# Machine-learning estimates for materials that may not exist (not calculations)

formula  space group  system  method  remark  result
a-Si₂₂.₃La₉.₄Zr₃.₁O₆₅.₁  -  -  ML-r2SCAN+rVV10  a learned potential made the glass  Young's modulus 73 GPa
monoclinic GdBiO₄ (40-1) surface  C2/m  from the bulk band edges  ML-HSE06 hybrid DFT  -  ionization potential 7.58 eV
V5S3I6Cl3O4  C2/m  -  ML-HSE06 hybrid DFT  -  estimated band gap 0.96 eV
monoclinic Nd₂Mo₃O₁₂  C2/c  Nd/Mo site exchange, charge: 0  ML-r2SCAN meta-GGA  -  energy to exchange two nearby atoms 4.87 eV